Surrogate-model predictions

estimated HSE06 predicts that Ga-site Ge with an adjacent Ga vacancy in the +2 charge state in GaSb (zinc-blende) has an energy barrier for diffusion (excluding formation) of 1.96 eV.
ML-predicted r2SCAN gives Nb atom at an interstitial site in charge state 0 in ZrO2 (monoclinic) a migration barrier of 2.5 eV.
ML-r2SCAN predicts that the +2 state of diffusing Zr interstitials in SnO2 [P42/mnm] (rutile) has a migration barrier of 1.45 eV.
surrogate HSE06 gives the 1NN complex of Be at a site normally held by Al with Mg at a site normally held by Al in zinc-blende AlAs an equilibrium binding energy at the valence band's top of -0.35 eV.